In place of calculations or measurements, all entries below give a machine-learned model's estimate of what the named method would yield. Some random noise has been added.

Checked the ML-r2SCAN relaxed separation work (lower of the values for leaving the impurity on the film or on the substrate) for Cr(110) in contact with VSi-ended V3Si(001) (A15 structure) across an interface containing 12.2 Si atoms per square nanometre (remark: not checked against measurements) and got 2.72 J/m².
ML-r2SCAN+rVV10 puts the relaxed film-substrate work of separation for Ru(0001) on HfO2(001) (tetragonal zirconia structure) with O impurities at 1.3e15 cm⁻² where the two meet (remark: this method failed a lab check: a work of adhesion's change between two substrates) at 0.4 J/m2.
In the case of one Cl atom in an interstitial position at the interface between ZrSi and Ge(110) (remark: an idealized interface), the segregation energy per atom (most stable interface position minus a position inside the semiconductor) from ML-r2SCAN is -2.11 eV.
What does ML-r2SCAN+rVV10 give for the relaxed work of adhesion of NiAl(110) in contact with Ni2Si(210) (Co2Si structure) across an interface containing Mn at a dose of 8.9e14 cm^-2 (remark: this method has passed no lab check, and failed one on pairs that react)? 3.5 J/m².
Within ML-r2SCAN, the minimum segregation energy (interface minus semiconductor interior, at the most favourable site) for an extra Ru atom between lattice sites at the junction of amorphous SiO2 and Ge(001) (remark: an idealized interface; a learned potential made the glass) comes to about -0.8 eV.
Next is the Nb interstitial and B substituting for Zr on neighbouring sites in ZrO2 (P21/c), where ML-HSE06 puts the neutral complex binding energy at 6.8 eV.
Note that the ML-r2SCAN segregation energy for one Ga atom in place of a host Si atom where YZn3 meets Si(110) (remark: an idealized interface) is -0.6 eV.
